Surrogate-model predictions

{"compound": "δ-NbN (100)/anti-ThCr2Si2-type La₂BiO₂ (103) stack", "method": "estimated r²SCAN+rVV10", "work of separation [J/m2]": 1.36}
{"compound": "WC-type MoP (0001)/orthorhombic Cu₂GeTe₃ (010) stack", "method": "estimated r²SCAN+rVV10", "work of separation [J/m2]": 2.69}
{"compound": "Fm-3m LaH2(111) on P63/mmc Tm(10-10)", "method": "estimated r²SCAN+rVV10", "work of separation [J/m2]": 1.67}
{"compound": "α2-Ti₃Al (10-10)/tetragonal ZrSiS (001) stack", "method": "estimated r²SCAN+rVV10", "work of separation [J/m2]": 2.2}
{"compound": "tetragonal Mo₂B (001)/cubic GaAs (100) stack", "method": "estimated r²SCAN+rVV10", "remark": "this method failed a lab check: work of separation", "work of separation [J/m2]": 3.6}
{"compound": "W (110) bonded to TiAl-terminated antiperovskite-structured Ti₃AlN (001)", "method": "estimated r²SCAN+rVV10", "remark": "this method has passed no lab check, and failed one on pairs that react", "work of separation [J/m2]": 4.19}
{"compound": "CsCl-type TbZn (100)/tetragonal SnO₂ (100) stack", "method": "estimated r²SCAN+rVV10", "remark": "this method failed a lab check: work of separation", "work of separation [J/m2]": 4.74}
{"compound": "Fm-3m ScB12(111) on P-3m1 BaMg2P2(0001)", "method": "estimated r²SCAN+rVV10", "remark": "this method failed a lab check: work of separation", "work of separation [J/m2]": 1.63}